Approximate values from a learned model for possibly hypothetical materials (not first-principles results)

Calculations on Nb(110) bonded to MoN(0001) (δ-MoN type) with ML-r²SCAN+rVV10 (remark: this method failed a lab check) yield an interfacial cleavage energy of 5.3 J m⁻².
With ML-r²SCAN+U, we obtain for TbCoS<sub>3</sub> (space group #62) an effective hole mass of 1.0 m_0.
With ML-HSE06 hybrid DFT, we obtain for Rb<sub>9</sub>Mn<sub>2</sub>Te<sub>8</sub>As<sub>7</sub> (space group #121) an estimated E<sub>g</sub> of 0.9 eV.
Calculations on the (110) surface of TaFeAl (space group Imma) with ML-r2SCAN meta-GGA yield an E<sub>vac</sub> − E<sub>F</sub> of 4.3 eV.